Surrogate-model predictions (not simulated directly):

Within ML-r²SCAN+rVV10, Ca(111) on In2O3(110) (bixbyite structure) (remark: this method failed a lab check) is found to have a work of separation of 2.87 J/m².

Within ML-r²SCAN+rVV10, AsCdSn in P6<sub>3</sub>mc is found to have a formation energy of -0.04 eV per atom.

Within ML-HSE, the (010) surface plane of O<sub>3</sub>SeZr in P-1 (from the bulk band edges) is found to have an ionization potential of 6.45 eV.

the junction between CdSTe (Te content 18.75%) and In<sub>0.25</sub>Al<sub>0.75</sub>As<sub>0.875</sub>P<sub>0.125</sub>, coherently strained to (110)-oriented InP was studied in ML-HSE06 with spin–orbit coupling (remark: this method failed a lab check), where its hole barrier from the first layer into the second equals -0.56 eV.

Within ML-r²SCAN+U, ClCoCu<sub>6</sub>O<sub>8</sub> in Fm-3m is found to have a predicted band gap of 0.00 eV.

amorphous Si50Sr26B24 oxide was studied in ML-r²SCAN with HSE06's shift (remark: a learned potential made the glass; this method failed a lab check), where its predicted Tauc gap equals 6.58 eV.

Within ML-r²SCAN, the Na_Ba + Ba_Na antisite pair in BaF<sub>11</sub>NaSeZr in P-1 (charge: 0) is found to have an energy to exchange two nearby atoms of 0.82 eV.

Zinc on the scandium site in scandium(III) sulfide (Sc<sub>2</sub>S<sub>3</sub>) in P2<sub>1</sub>2<sub>1</sub>2<sub>1</sub> was studied in ML-HSE (remark: further charges may be stable), where its transition level above valence band (0/-1) equals 0.23 eV.

CoHC<sub>5</sub>O<sub>4</sub> in C2/m was studied in ML-r²SCAN, where its bulk modulus equals 48.9 GPa.

Br<sub>2</sub>O<sub>3</sub>Sr<sub>6</sub> in C2/m was studied in ML-r²SCAN+rVV10, where its bulk modulus equals 36.9 GPa.

HfPt6Al in P4/mmm was studied in ML-r²SCAN, where its formation energy equals -0.95 eV per atom.

Within ML-r²SCAN, a-Na<sub>0.52</sub>Hf<sub>0.28</sub>Bi<sub>0.2</sub>O<sub>x</sub> (remark: a learned potential made the glass) is found to have a static dielectric constant of 15.0.

Within ML-r²SCAN with HSE06 band edges, antisite lithium on the potassium sublattice in K<sub>2</sub>Li<sub>14</sub>O<sub>14</sub>Pb<sub>3</sub> in Immm (at the chemical potential limit most favorable to the defect) (remark: further charges may be stable) is found to have a formation energy with Fermi level in mid gap of 0.67 eV.

MnPrTi in Pnma was studied in ML-r²SCAN, where its bulk modulus equals 50.2 GPa.

the HfW<sub>2</sub>/GaN (0001) contact was studied in ML-r²SCAN with HSE06 band edges (remark: this method failed a lab check), where its electron barrier equals 0.74 eV.

the Zr<sub>2</sub>Rh/AlAs (110) contact was studied in ML-r²SCAN with HSE06 band edges (remark: this method failed a lab check), where its electron barrier equals 0.62 eV.

Within ML-r²SCAN, the (01-12) surface plane of F<sub>6</sub>Li<sub>3</sub>Rh in R-3 is found to have a surface energy of 0.49 J/m².

Within ML-r²SCAN+rVV10 with HSE06 band edges, a Ba<sub>3</sub>As<sub>14</sub> (011) [P2<sub>1</sub>/c]/ZnS (110) [F-43m] heterostructure is found to have a valence offset (film less substrate) of 0.95 eV.

Within ML-r²SCAN, CoFeGa in P-3m1 is found to have a predicted band gap of 0.00 eV.

Within ML-r²SCAN with HSE06 band edges, antimony on the tin site in Cd<sub>2</sub>P<sub>4</sub>SiSn in I-4 (remark: further charges may be stable) is found to have a transition level above valence band (+1/0) of 1.47 eV.

Within ML-r²SCAN, BeAu on α-Ga2O3(0001) is found to have an interface energy of -2.81 J/m².

A vacant oxygen site in H<sub>19</sub>C<sub>18</sub>N<sub>2</sub>O<sub>11</sub> in Fdd2 (at the chemical potential limit most favorable to the defect) was studied in ML-r²SCAN with HSE06 band edges (remark: further charges may be stable), where its formation energy with Fermi level in mid gap equals 1.00 eV.

a TaON (100) [P2<sub>1</sub>/c]/MgTe<sub>2</sub>O<sub>5</sub> (001) [Pbcn] heterostructure was studied in ML-r²SCAN+rVV10 with HSE06 band edges, where its valence offset (film less substrate) equals -1.47 eV.

Within ML-r²SCAN, an isolated Ag solute atom in hafnium (Hf) in P6<sub>3</sub>/mmc is found to have a heat of solution from its element of 0.45 eV.